* As2 Cs1 Ga3 Te2 (No. 113): ML-HSE06, of the electrons alone, at long wavelengths refractive index n 2.90
* Cd1 Gd1 K1 Mo3 O12 (No. 5): ML-HSE06, on the structure from r²SCAN+U, of the electrons alone, at long wavelengths refractive index n 1.89
* LaTl7Ga17Sb7O48 (Pm): ML-r²SCAN, of the electrons alone, at long wavelengths refractive index n 2.03
* Ga1 La1 O5 Zr1 (No. 15): ML-HSE06 refractive index n 1.96
* Cl1 I2 Na7 O2 (No. 139): ML-HSE06 refractive index n 1.70
* Lu6TeO12 (R-3): ML-r²SCAN refractive index n 1.99
* Mg3Ga2Si6O18 (Cccm): ML-r²SCAN, of the electrons alone, at long wavelengths refractive index n 1.567
* Fe2 O9 Sr3 Te1 (No. 186): ML-r²SCAN+U and HSE06 refractive index n 2.04
* Ba3 Ni1 O9 Ru2 (No. 164): ML-HSE06 refractive index n 2.48
* NbF5 (Pnma): ML-r²SCAN and r²SCAN+rVV10 refractive index n 1.511
* O6 Pb2 Tc1 Zr1 (No. 146): ML-r²SCAN+U and HSE06 refractive index n 2.47
* Mg1 O22 P2 Rh3 Sc9 (No. 91): ML-HSE06 refractive index n 2.09